Estimated by a model fitted to DFT

estimated r2SCAN+rVV10 predicts that PtAl(110) (P2₁3) on top of Mo(100) (Im-3m) has an interfacial work of separation of 4.1 J/m2.
estimated r2SCAN+rVV10 gives Pd(111) (Fm-3m) on top of ScAl₃(100) (Pm-3m) an interfacial work of separation of 4.73 J/m2.
estimated r2SCAN+rVV10 gives TmTl(110) (Pm-3m) on top of Hf₃AlN(010) (Cmcm) an interfacial work of separation of 2.92 J/m2.
estimated r2SCAN+rVV10 gives AlGaAs₂(001) (P-4m2) [zincblende (100)] on top of NiO(100) (Fm-3m) an interfacial work of separation of 1.02 J/m2.
estimated r2SCAN+rVV10 predicts that NdGa₂(0001) (P6/mmm) on top of RuO₂(110) (P4₂/mnm) has an interfacial work of separation of 4.36 J/m2.
estimated r2SCAN+rVV10 predicts that Pm-3m YbIn(110) on Fm-3m Rb2PbCl6(110) (remark: this method failed a lab check: work of separation) has an interfacial work of separation of 2.37 J/m2.
estimated r2SCAN+rVV10 gives Cu₃Au(111) (Pm-3m) on top of Pr(0001) (P6₃/mmc) an interfacial work of separation of 2.66 J/m2.
estimated r2SCAN+rVV10 gives LaNi₂(110) (Fd-3m) on top of TiAlN₂(001) (P4/mmm) [rock salt (100)] an interfacial work of separation of 2.37 J/m2.
estimated r2SCAN+rVV10 gives P63/mmc Sr(10-10) on P63/mmc Ru(10-11) an interfacial work of separation of 2.52 J/m2.
estimated r2SCAN+rVV10 gives Bi₂Ru₂O₇(111) (Fd-3m) on top of Ti₅Si₃(0001) (P6₃/mcm) an interfacial work of separation of 4.93 J/m2.
estimated r2SCAN+rVV10 gives Ti₃AlC₂(0001) (P6₃/mmc) on top of CdTe(111)A (F-43m) (remark: this method failed a lab check: work of separation) an interfacial work of separation of 2.38 J/m2.
estimated r2SCAN+rVV10 gives TiAlN₂(110) (P4/mmm) [rock salt (100)] on top of Co₂FeAl(111) (Fm-3m) an interfacial work of separation of 2.66 J/m2.
estimated r2SCAN+rVV10 gives Pnma ZrGe(010) on P63/mmc Ti2AlC(0001) an interfacial work of separation of 3.46 J/m2.
estimated r2SCAN+rVV10 gives InTe(111) (Fm-3m) on top of Ba₅Nb₄O₁₅(0001) (P-3m1) (remark: this method failed a lab check: work of separation) an interfacial work of separation of 0.38 J/m2.
estimated r2SCAN+rVV10 gives I4mm Pb2ZrTiO6(110) [perovskite (100)] on Pnma CsPbBr3(010) an interfacial work of separation of 0.94 J/m2.
estimated r2SCAN+rVV10 gives Pm-3m VIr3(100) on I-42d CaGeN2(001) (remark: this method failed a lab check: work of separation) an interfacial work of separation of 3.8 J/m2.